Estimated by a model fitted to DFT

YF₃(010)/MnO₂(110) interface by ML-r2SCAN+rVV10 -> work of separation 0.74 J/m²
Ir₂Si(100)/Ba₃Nb₂O₈(01-12) interface by ML-r2SCAN+rVV10 (remark: this method failed a lab check: work of separation) -> work of separation 1.23 J/m²
Cu₂ZnSiTe₄(103)/AlN(0001)A interface by ML-r2SCAN+rVV10 -> work of separation 1.12 J/m²
Pm-3m LaMg(111) on Pmn21 WTe2(001) by ML-r2SCAN+rVV10 -> work of separation 1.28 J/m²